PbLa2Ge2 [Cmmm]
functional: ML-r2SCAN, from the Fermi surface
average Drude plasma frequency: 3.6 eV

Sn14Ru6Fe [Im-3m]
functional: ML-r²SCAN
predicted VBM–CBM gap: 0.0 eV

ZrS3 [P2_1/m], interstitial Cl atom (Cl_i), at the allowed chemical potentials that minimize its formation energy
functional: ML-r2SCAN+rVV10 with HSE06 band edges
remark: further charges may be stable
midgap formation energy: 2.3 eV

amorphous Si53Al37Ta10 oxynitride with 30% N
functional: ML-r²SCAN
remark: a learned potential made the glass
predicted energy gap including band tails: 3.0 eV

SbZn2ScO6 [R3]
functional: ML-r²SCAN
modulus of rigidity (G): 80 GPa

Ga3LuO6 [Aea2], Mg-on-Lu substitution (MgLu)
functional: ML-r2SCAN with HSE06 band edges
remark: further charges may be stable
(+/0) donor level above the valence band: 0.6 eV

Ba3Ca5O12 [Ia-3d]
functional: ML-r²SCAN
formation energy from the elements: -2.5 eV per atom

amorphous In85Ba8Sn7 oxide
functional: ML-r2SCAN+rVV10
remark: a learned potential made the glass
energy of formation ΔE_f: -1.9 eV per atom

SnKP [P6_3mc], T/K = 300
functional: ML-r2SCAN+rVV10
lattice contribution to thermal conductivity in the isotopically pure limit: 5 W m⁻¹ K⁻¹

Ca8BaAs2Sb4 [Immm], (1 0 7) surface
functional: ML-r2SCAN+rVV10
IP: 3.3 eV

Ir3RhNi [Cc]
functional: ML-r²SCAN
Drude plasma frequency: 4.1 eV

La3EuPdSe7 [P63], (10-10) surface
functional: ML-RPBE
RPBE-calculated oxygen adsorption energy ΔE_O*: 0.7 eV

Pm-3m SrTiO3(100) on F-43m ZnTe(110)
functional: ML-r2SCAN+rVV10 with HSE06 band edges
valence-band edge of SrTiO3 above that of ZnTe: -2.2 eV

TiC/GaN(000-1) Schottky junction
functional: ML-r2SCAN with HSE06 band edges
remark: this method failed a lab check
n-type SBH: 0.1 eV

Ta4SrTl2Si4O20 [P-31m]
functional: ML-r2SCAN+rVV10
modulus of rigidity (G): 39 GPa

Mg15FeO16 [Cm]
functional: ML-r²SCAN
remark: without LO-TO splitting
maximum zone-center phonon frequency (no LO-TO splitting): 613 cm⁻¹

Ga2Y2BaTe2O12 [P2_1], (1 0 0) surface
functional: ML-r²SCAN
IP: 5.5 eV

Ge2SeTe [P222_1]
functional: ML-r2SCAN, over all directions
conduction-band effective mass: 0.3 m_0

amorphous Si0.18Se0.26S0.56
functional: ML-r²SCAN
remark: a learned potential made the glass
static dielectric constant: 5.1

AuMnZr2 [P4/mmm]
functional: ML-r²SCAN
Drude plasma frequency: 4.4 eV

monolayer GeSe on a VSe2 electrode
functional: ML-r2SCAN+rVV10
energy per unit area to separate the interface into unrelaxed slabs: 0.4 J m⁻²

GaLaO3 [R-3c], Mg-on-Ga substitution (MgGa)
functional: ML-r2SCAN with HSE06 band edges
remark: further charges may be stable
(0/−) acceptor level above the valence band: 0.6 eV

MgFe2Ti2SnP6O24 [R3], (2-1-16) surface
functional: ML-r2SCAN+U+rVV10
IP: 6.1 eV

MgIr2P2O8 [P2_1/c], (1 0 0) surface
functional: ML-r2SCAN+U
IP: 5.7 eV

YSiF7 [P2_1/c]
functional: ML-r²SCAN
hole effective mass m_h*: 18 m_0

Sr4Nb2O9 [P63/m], H on O's site
functional: ML-r2SCAN with HSE06 band edges
remark: further charges may be stable
(+/0) donor level above the valence band: 4.0 eV

Ta2SrNa2O7 [I4/mmm]
functional: ML-r²SCAN
conduction-band effective mass: 0.5 m_0

P63/mmc Mg(10-11) on Ima2 Ca2Ga2O5(010)
functional: ML-r2SCAN+rVV10
remark: this method failed a lab check
work of separation: 1.9 J m⁻²

BP [P6_3mc], (10-10) surface, from the bulk band edges
functional: ML-r²SCAN
IP: 4.9 eV

TiTlRb2Cl6 [P-1]
functional: ML-r2SCAN+U+rVV10
conduction-band effective mass: 4 m_0

AgBi2As2P3Se12 [R3]
functional: ML-r2SCAN and r2SCAN+rVV10
optical dielectric constant: 10

Ca10Si3SnS2O24 [C2/c]
functional: ML-HSE
predicted VBM–CBM gap: 5.7 eV